According to ML-r2SCAN meta-GGA, Ba₃Ga₂Pd₂Rh₃ (space group P4₂/mmc, #131) (remark: probably metallic, and in good metals electrons carry most of the heat) has a minimum phonon thermal conductivity of 0.461 W/m-K. According to ML-r2SCAN meta-GGA, La₂SbO₆ (space group P4₂/mnm, #136) has a θ_D (from mean phonon frequency) of 545 K. At the ML-r²SCAN+rVV10 level, YWO4Cl (space group C2/m) shows an energy offset between the first and second valence bands of 0.315 eV. According to ML-r²SCAN with spin–orbit coupling, C₁₁H₉FP₂O₅ (space group P1̄, #2) has a spin-splitting coefficient α_CB of 0.0000 eV Å. According to ML-r2SCAN meta-GGA, LaAg₃Au₂ (space group Pm, #6) (remark: probably metallic, and in good metals electrons carry most of the heat) has a minimum phonon thermal conductivity of 0.450 W/m-K. At the ML-r²SCAN+rVV10 level, a Pmn2₁ Cu₂ZnSiS₄(010)/P2₁/c ZnAs₂(100) stack shows a smallest cross-interface atomic separation of 2.35 Å. According to ML-r2SCAN meta-GGA, Hf₃V₆Ir (space group P4₂/mmc, #131) has an interconnect figure of merit ρλ of 19.6 ×10⁻¹⁶ Ω m². According to ML-r2SCAN meta-GGA, zinc antimonite (space group P4₂/mbc, #135) has a phonon free energy F_ph(50 K) of 56.6 meV atom⁻¹. At the ML-r2SCAN meta-GGA level, Cu2Mg7O9 (space group P-1) shows a phonon free energy F_ph(600 K) of -23 meV atom⁻¹. According to ML-r2SCAN meta-GGA, Mn₂Co (space group P4/mmm, #123) has a R at λ = 650 nm of 50.9 %. At the ML-r2SCAN meta-GGA level, Ta₂₄Be₃CoRu₂₀ (space group P3m1, #156) shows a single-crystal elastic constant C44 of 102.3 GPa. At the ML-r2SCAN meta-GGA level, MgTi₄InC₂ (space group P4₂/nnm, #134) shows a Debye-averaged speed of sound of 4.65 km/s.